Surrogate-model predictions

{"formula": "NiAl(110) on Y2SiO5(−111) (X2 oxyorthosilicate structure)", "xc": "ML-predicted r²SCAN+rVV10", "remark": "this method failed a lab check: a work of adhesion's change between two substrates", "interfacial cleavage energy [J/m²]": 1.32}
{"formula": "Os(0001) on VN(001) (rock salt structure)", "xc": "ML-predicted r²SCAN+rVV10", "remark": "this method has passed no lab check, and failed one on pairs that react", "interfacial cleavage energy [J/m²]": 2.85}
{"formula": "film of CoGe(110) on Cu2ZnSiS4(010)", "xc": "ML-predicted r²SCAN+rVV10", "remark": "this method failed a lab check: work of separation", "work of separation (WoS) [J/m²]": 1.22}
{"formula": "film of AlNbO4(001) on Sr3Ti2O7(001)", "xc": "ML-predicted r²SCAN+rVV10", "work of separation (WoS) [J/m²]": 0.97}